Read every value below as a machine-learned estimate of what the stated method would give, not as a calculation or measurement. Some random noise has been added.

The entry for cubic perovskite-type KTaO3(110) covered first with 8.9 N atoms per square nanometre and then with Rh(111) (remark: this method failed a lab check: a work of adhesion's change between two substrates) records the ML-estimated r2SCAN+rVV10 separation energy per unit area (after relaxation, impurity kept on the side that minimizes the energy) as 0.47 J/m².
The ML-estimated r2SCAN number for the relaxed work of separation of a layer of Cu(111) on a substrate of HfGeO4(001) (scheelite structure) with 4.3e14 O atoms per square centimetre sandwiched between them (remark: not checked against measurements) is about 1.2 J/m2.
Evaluating the work of separation for Na(110) on Si-ended FeSi-type CoSi(111) with H at 1 monolayer coverage trapped beneath the film (remark: this method has passed no lab check, and failed one on pairs that react) with ML-estimated r2SCAN+rVV10 gives about 1.36 J/m².
For the Sn(100)/ε-TaN-type TaN(10-11) interface with Mg at an areal density of 11.7 nm^-2 (remark: not checked against measurements), we find the ML-estimated r2SCAN relaxed work of separation (cost per unit area of detaching the film, with the impurity on the more favourable face) to be 1.2 J/m2.
Going by ML-estimated r2SCAN+rVV10, the relaxed work of adhesion for Au(001) on rutile-type IrO2(100) with F at 0.90 monolayer coverage trapped beneath the film (remark: this method has passed no lab check, and failed one on pairs that react) should be 2.4 J/m².
The table lists the ML-estimated r2SCAN+rVV10 relaxed film-substrate work of separation for the Au(111)/Re-ended ReB2(0001) (rhenium diboride structure) interface with B impurities at 1.4e15 cm⁻² (remark: this method has passed no lab check, and failed one on pairs that react) as 3.12 J/m².
We consider an interface holding N at 0.81 monolayer coverage between In(101) and TiSi-ended Ti5Si3(0001) (Mn5Si3 structure) (remark: not checked against measurements), for which the ML-estimated r2SCAN work of separation (relaxed, with the impurity staying on whichever surface gives the lower energy) is 0.6 J/m².
The ML-estimated r2SCAN+rVV10 result for the work of separation (relaxed separated slabs minus the joined interface, per unit area, with the impurity on its preferred side) of an overlayer of Ir(111) on Fe2P-type Pd2Si(0001) with 6.5 atoms/nm² of C at the buried interface (remark: this method has passed no lab check, and failed one on pairs that react) is 2.70 J/m2.
In the ML-estimated r2SCAN+rVV10 description of the Bi(0001)/N-ended TaN(10-12) (tungsten carbide structure) boundary decorated with O at an areal density of 12.7 nm^-2 (remark: this method has passed no lab check, and failed one on pairs that react), the work of separation (relaxed, with the impurity staying on whichever surface gives the lower energy) is about 0.68 J/m2.
Note that the ML-estimated r2SCAN+rVV10 separation energy per unit area (after relaxation, impurity kept on the side that minimizes the energy) for Al3Sc(111) on WSi-ended W5Si3-type W5Si3(110) with 0.60 ML of Cl trapped beneath the film (remark: this method has passed no lab check, and failed one on pairs that react) is about 0.8 J/m2.
For a system consisting of a film of Cr(110) on LiTaO3(10-10) (lithium niobate structure) with 10.7 atoms/nm² of S at the interface (remark: not checked against measurements), the ML-estimated r2SCAN work of adhesion (energy per area to part the interface into relaxed surfaces, leaving the impurity where the energy is lower) is 0.04 J/m2.
ML-estimated r2SCAN+rVV10 relaxed separation work (lower of the values for leaving the impurity on the film or on the substrate) for In(101) on V-ended aluminium diboride-type VB2(0001) with O at 3/4 monolayer coverage between them (remark: this method has passed no lab check, and failed one on pairs that react): 1.4 J/m2.
In the case of the interface between Sn(100) and Ti-ended 312 MAX-type Ti3SiC2(0001) containing O at a dose of 1.2e15 cm^-2 (remark: this method has passed no lab check, and failed one on pairs that react), the work of adhesion (energy per area to part the interface into relaxed surfaces, leaving the impurity where the energy is lower) from ML-estimated r2SCAN+rVV10 is 0.6 J/m2.
We consider a film of Na(110) on TaB(111) (CrB structure) with 1.1e15 F atoms per square centimetre at the interface (remark: this method has passed no lab check, and failed one on pairs that react), for which the ML-estimated r2SCAN+rVV10 relaxed work of adhesion is 0.86 J/m2.
ML-estimated r2SCAN+rVV10 | the interface between Al3Sc(111) and delafossite-type PtCoO2(01-12) containing 11.6 H atoms per square nanometre (remark: this method has passed no lab check, and failed one on pairs that react) | work of separation (relaxed separated slabs minus the joined interface, per unit area, with the impurity on its preferred side) | about 2.0 J/m²
